# Output of a DFT surrogate for known or invented materials

Within ML-r2SCAN meta-GGA, SrZn (space group Cmcm) is found to have a bulk resistivity at room temperature of 28 micro-ohm cm.
Within ML-r2SCAN meta-GGA, Nb15AlGa6N6 (space group C2/m) is found to have a bulk resistivity at room temperature of 79 micro-ohm cm.
Within ML-r2SCAN meta-GGA, MgTi2N3 (space group Pnma) is found to have a bulk resistivity at room temperature of 38 micro-ohm cm.
Within ML-r2SCAN meta-GGA, Ca2Sn3AsPt2 (space group P42/mnm) is found to have a bulk resistivity at room temperature of 39 micro-ohm cm.
Sr3BiO (space group Pmm2) was studied in ML-DFT (PBEsol), where its bulk resistivity at room temperature equals 57 micro-ohm cm.
Within ML-r2SCAN meta-GGA, Ac8N7 (space group Fm-3m) is found to have a bulk resistivity at room temperature of 72 micro-ohm cm.
Within ML-r2SCAN meta-GGA, LiB2 (space group P6/mmm) is found to have a bulk resistivity at room temperature of 8 micro-ohm cm.
ScRu2In (space group Fm-3m) was studied in ML-r2SCAN meta-GGA, where its bulk resistivity at room temperature equals 26 micro-ohm cm.
Within ML-r2SCAN meta-GGA, Zr5VS6 (space group Pnma) is found to have a bulk resistivity at room temperature of 125 micro-ohm cm.
La3AgSn (space group C2/m) was studied in ML-PBEsol with spin–orbit coupling, where its bulk resistivity at room temperature equals 194 micro-ohm cm.
Within ML-r2SCAN meta-GGA, TiNbN2 (space group P4/mmm) is found to have a bulk resistivity at room temperature of 21 micro-ohm cm.
Within ML-r2SCAN meta-GGA, Hf2Mg4Zn7Cu7Pd4 (space group R3m) is found to have a bulk resistivity at room temperature of 26 micro-ohm cm.
Cu6Cd5Al (space group P2/m) was studied in ML-DFT (PBEsol), where its bulk resistivity at room temperature equals 5 micro-ohm cm.
Within ML-PBEsol with spin–orbit coupling, AlIr2 (space group Fd-3m) is found to have a bulk resistivity at room temperature of 69 micro-ohm cm.
Within ML-r2SCAN meta-GGA, Dy5Ge3Se (space group P63/mcm) is found to have a bulk resistivity at room temperature of 133 micro-ohm cm.
Mn6Al6FeCo10Ir3 (space group Cmcm) was studied in ML-r2SCAN meta-GGA, where its bulk resistivity at room temperature equals 24 micro-ohm cm.